ML-r2SCAN+rVV10 with HSE06 band edges predicts that a substitutional Bi impurity at the Zn site in Cd2Se3Zn (Imm2) (under the most favorable growth conditions for the defect) (remark: further charges may be stable) has a formation energy with Fermi level in mid gap of 0.8 eV.
ML-r2SCAN+rVV10 with HSE06 band edges predicts that Ag on Cu's site in BaAcCuTe3 (Cmcm) (in the growth that favours it most) (remark: further charges may be stable) has a formation energy with Fermi level in mid gap of 0.1 eV.
ML-r2SCAN with HSE06 band edges predicts that a substitutional Li impurity at the Sr site in S4SrY2 (Pnma) (under the most favorable growth conditions for the defect) (remark: further charges may be stable) has a formation energy with Fermi level in mid gap of 0.5 eV.
an ML model of the study of a defect (r2SCAN+rVV10, against HSE06's band edges) predicts that a substitutional Ge impurity at the Sn site in tritin tetraoxide (Sn3O4) (P2_1/c) (remark: further charges may be stable) has a defect's formation energy in mid-gap, under the growth that favours it of 0.2 eV.